Values estimated by a neural network

Compound; Space group; Functional; Interband ε2 (2 eV)
orthorhombic Ag3 Na4 Pd9 Sb8; Immm; ML-r2SCAN; 10.8
tetragonal Ca2 Ir3 Si4 Zn1; I4/mmm; ML-r2SCAN; 11.4
BaAl6; Cmcm; ML-r2SCAN; 36.9
rhombohedral Ba1 Ga1 Pd1 Sr1; R3m; ML-r²SCAN+rVV10; 7.1
cubic Nb1 Ru1 Ta4; F-43m; ML-r2SCAN; 34.1
orthorhombic Pd3 Sb1; Pmmn; ML-r2SCAN; 14.2
orthorhombic Ca3 Pd7 Sb2; Cmmm; ML-r2SCAN; 15.1
La2Ni2Ga; Cmmm; ML-r2SCAN; 20.2
hexagonal Ag3 Ga2 La1; P6/mmm; ML-r2SCAN; 15.3
WCrB; Pnma; ML-r2SCAN; 23.4
hexagonal La1 Pt4 Zn6; P-6m2; ML-r2SCAN; 16.0
cubic Al3 Ge1 N4; Pm-3m; ML-r2SCAN; 0.528